Surrogate-model predictions for known or invented materials:

At the ML-r2SCAN with HSE06 band edges level, an oxygen-site vacancy (V_O) in monoclinic TlGaO2 in P21/m (remark: further charges may be stable) shows a trap level Et − Ev (0/-1) of 1.97 eV.

At the ML-r2SCAN+rVV10 level, the Li3PO4(110) (lithiophosphate type)/Ag(001) interface (remark: this method failed a lab check) shows an interfacial cleavage energy of 0.44 J/m2.

At the ML-r2SCAN level, K3Y2(AsO4)3 in C2/c shows an ε∞ (r2SCAN) of 2.88.

According to ML-PBEsol, orthorhombic Ca2WC2 in Pnma has an estimated band gap of 0.00 eV.